Q: What does ML-DFT-r2SCAN give for cubic IrZr3 [Pm-3n]?
A: The imaginary part of the interband dielectric function at 1.25 eV is 36.3.

Q: What does ML-DFT-r2SCAN give for rhombohedral Pb2Ba [R-3m]?
A: The imaginary part of the interband dielectric function at 1.25 eV is 19.8.

Q: What does ML-DFT-r2SCAN give for monoclinic Cu2OsSc8 [C2/m]?
A: The imaginary part of the interband dielectric function at 1.25 eV is 29.1.

Task: estimate the ML-DFT-r2SCAN result for hexagonal W4Sc3As4 [P6_3/mmc].
Answer: imaginary part of the interband dielectric function at 1.25 eV 23.4

Task: estimate the ML-DFT-r2SCAN result for orthorhombic Pd7IrFe2Ti2 [Cmmm].
Answer: imaginary part of the interband dielectric function at 1.25 eV 41.0

Task: estimate the ML-DFT-r2SCAN result for Sc3P2Te [P-3m1].
Answer: imaginary part of the interband dielectric function at 1.25 eV 8.3

Q: What does ML-DFT-r2SCAN give for rhombohedral Pd2Zr3Sc [R3m]?
A: The imaginary part of the interband dielectric function at 1.25 eV is 35.9.

Task: estimate the ML-DFT-r2SCAN result for tetragonal ZnRuCoGe [I-4m2].
Answer: imaginary part of the interband dielectric function at 1.25 eV 28.5